According to ML-r²SCAN, the (10-1) surface of CaPtO3 (space group P21/c) (from the bulk band edges) has an ionization energy of 5.36 eV.
At the ML-r²SCAN level, a (100)-oriented surface of sodium zinc antimonide (space group #61) (from the bulk band edges) shows an ionization energy of 2.79 eV.
According to ML-HSE, the (100) surface of Li4CdZnS4 (space group P-42m) (from the bulk band edges) has an ionization energy of 6.17 eV.
At the ML-r²SCAN level, a (130)-oriented surface of Mg3BiRu2O9 (space group #15) (from the bulk band edges) shows an ionization energy of 5.28 eV.
According to ML-HSE, a (110)-oriented surface of Cs2LiFe(CN)6 (space group #225) (from the bulk band edges) has an ionization energy of 8.24 eV.
According to ML-HSE, the (10-17) surface of Mg2In3VS8 (space group R-3m) (from the bulk band edges) has an ionization energy of 6.65 eV.
At the ML-HSE level, a (100)-oriented surface of KNbO(TeO3)2 (space group #63) (from the bulk band edges) shows an ionization energy of 6.01 eV.
At the ML-HSE level, a (0001)-oriented surface of BaAl2O(BO3)2 (space group #155) (from the bulk band edges) shows an ionization energy of 5.10 eV.
At the ML-HSE level, a (20-1)-oriented surface of Zn2Ti3O8 (space group #12) (from the bulk band edges) shows an ionization energy of 8.17 eV.
At the ML-r²SCAN level, the (001) surface of CaSnGe2O6 (space group C2/c) (from the bulk band edges) shows an ionization energy of 5.60 eV.
According to ML-HSE, a (0001)-oriented surface of EuSn4(PO4)6 (space group #148) (from the bulk band edges) has an ionization energy of 6.76 eV.
At the ML-r²SCAN level, a (110)-oriented surface of O6Ge2Si (space group #71) (from the bulk band edges) shows an ionization energy of 8.46 eV.
At the ML-r²SCAN level, a (031)-oriented surface of Na3AsO3S (space group #4) (from the bulk band edges) shows an ionization energy of 5.59 eV.
According to ML-HSE, a (001)-oriented surface of Fe2SO4 (space group #70) (from the bulk band edges) has an ionization energy of 5.91 eV.
At the ML-HSE level, a (010)-oriented surface of SrSn2O3 (space group #15) (from the bulk band edges) shows an ionization energy of 4.49 eV.
According to ML-HSE, a (131)-oriented surface of LaMg2ScO5 (space group #63) (from the bulk band edges) has an ionization energy of 6.25 eV.